Compound & Symmetry & Case & Functional & Ionization energy [eV] \\
\hline
Ca$_{2}$FeOsO$_{6}$ & #11 & (100) face, from the bulk band edges & ML-r2SCAN+U & 4.31 \\
K16Na16HfO3(TeO3)15 & P3 & (01-14) surface, from the bulk band edges & ML-DFT-r2SCAN & 4.47 \\
BaCaHf$_{2}$O$_{6}$ & #107 & (112) face, from the bulk band edges & ML-DFT-HSE06 & 6.71 \\
RbCuBeTe$_{2}$ & #119 & (112) face, from the bulk band edges & ML-DFT-r2SCAN & 4.01 \\